the interface between Zr2Ga and ZnO(0001) was studied in ML-r²SCAN, where its interface energy equals -5.3 J/m².
Fm-3m KF(100) on F-43m GaN(110) was studied in ML-r2SCAN+rVV10 with HSE06 band edges, where its valence offset (film less substrate) equals -4.1 eV.
Fe2YCu3O7 in Pmmm, No. 47 was studied in ML-r²SCAN, where its estimated band gap equals 0.0 eV.
Within ML-r²SCAN, a (431)-oriented W4Mn surface in I4/m, No. 87 is found to have a surface energy of 3.3 J/m².
Mn4ZnTe5 in Pm, No. 6 was studied in ML-r2SCAN and r2SCAN+rVV10, where its static dielectric constant equals 9.
Within ML-r²SCAN, a (010)-oriented Pb15SnO4F24 surface in Cm, No. 8 is found to have a surface energy of 0.3 J/m².
Within ML-GGA-PBEsol, a (10-14)-oriented LaMg6Ag surface in R-3m, No. 166 is found to have a surface energy of 0.9 J/m².
P4/nmm SrTiN2(001) on P3121 GeO2(10-10) was studied in ML-r2SCAN+rVV10 with HSE06 band edges, where its valence offset (film less substrate) equals 2.8 eV.
Tl2Sn4Te in R-3m, No. 166 was studied in ML-r2SCAN+rVV10, where its formation energy equals 0.0 eV per atom.
Mg4AlCd3AgS9 in R-3m, No. 166 was studied in ML-HSE06 with spin-orbit coupling where it matters, over all directions, where its electron effective mass equals 0.27 electron masses.
An yttrium-on-calcium substitution in Ca2SbI in R-3m, No. 166 was studied in an ML model of the study of a defect (r2SCAN+rVV10, against HSE06's band edges) (remark: further charges may be stable), where its defect's formation energy in mid-gap, under the growth that favours it equals 0.1 eV.
Hf5Nb8Al2Fe5 in P4/mmm, No. 123 was studied in ML-r²SCAN, where its plasma frequency equals 3.1 eV.
monoclinic AlGa3N4(010) [wurtzite (11-20)] covered by cubic NaCl(110) was studied in ML-r2SCAN+rVV10 with HSE06 band edges, where its valence offset (film less substrate) equals -2.4 eV.
SrIn2Se2S2 in C2/m, No. 12 was studied in ML-HSE, where its electronic permittivity equals 5.5.
Within ML-r2SCAN and r2SCAN+rVV10, C5H15NO7P2 in P-1 is found to have a static dielectric constant of 4.1.
Sc7Mn8InNi7PdPt8 in Pmm2, No. 25 was studied in ML-r²SCAN, where its bulk modulus equals 145 GPa.
Within ML-r2SCAN+rVV10 with HSE06 band edges, monolayer ZrNCl contacted by Ni(111) (remark: this method failed a lab check) is found to have an electron barrier of 0.2 eV.
Within an ML model of a dielectric-dependent hybrid with spin–orbit coupling, a β-AlInO3/β-Ga1.5Al0.5O3 heterostructure on a (001) β-AlIn0.5Ga0.5O3 substrate (remark: this method failed a lab check) is found to have an electron barrier from the first layer into the second of 0.1 eV.
Within ML-r²SCAN, the O impurity in Cu at T = 750 K is found to have a free energy of segregation to grain boundaries of -0.8 eV.
Within ML-r2SCAN+rVV10 with HSE06 band edges, monolayer SnS contacted by Re(0001) (remark: this method failed a lab check) is found to have an electron barrier of 0.9 eV.
Within ML-HSE, antisite rhodium on the barium sublattice in Ba2RhInSe5 in Cmc2_1, No. 36 (remark: further charges may be stable) is found to have a transition level above valence band (+1/0) of 0.4 eV.
amorphous Si0.55Al0.36Zr0.09O1.511N0.206 was studied in ML-r2SCAN with HSE06's shift (remark: a learned potential made the glass; this method failed a lab check), where its estimated Tauc gap equals 5.0 eV.
Within ML-r²SCAN, the (102) surface of Cu3AsS4 in I-42m is found to have a work function of 5.5 eV.
Zr4MgGe12 in Im-3m was studied in ML-r2SCAN+rVV10, quasi-harmonic to first order, where its mean linear thermal expansion at 300 K by r2SCAN equals 15 10⁻⁶/K.
Interstitial P in HfO2 in P21/c was studied in an ML model of the study of a defect (r2SCAN, against HSE06's band edges) (remark: further charges may be stable), where its defect's formation energy in mid-gap, under the growth that favours it equals 3.9 eV.
amorphous Ta55Si33Zr12 oxide was studied in ML-r2SCAN with HSE06's shift (remark: a learned potential made the glass; this method failed a lab check), where its estimated Tauc gap equals 5.0 eV.
Within ML-r2SCAN+rVV10, monolayer PtTe2 on TaSe2 is found to have a unrelaxed work of separation of 0.3 J/m².
a Ge0.96875Si0.03125/MgS heterostructure on a (110) Ge substrate was studied in ML-HSE06 with spin–orbit coupling (remark: this method failed a lab check), where its hole barrier from the first layer into the second equals 2.5 eV.
monolayer GaTe contacted by Y(10-10) was studied in ML-r2SCAN+rVV10, where its unrelaxed work of separation equals 4.5 J/m².
amorphous HfO2 covered by Sn3Al was studied in ML-r²SCAN (remark: a learned potential made the glass; this method failed a lab check), where its effective work function equals 3.8 eV.
Within ML-r2SCAN+U, ZnCoP2O7 in C2, No. 5 is found to have an electron effective mass of 19 electron masses.
a (001)-oriented Nb3RhN surface in Cmcm, No. 63 was studied in an ML model of the study of adsorption in HSE06 (starting from r2SCAN's structures), where its adsorption energy of H by HSE06 equals -1.0 eV.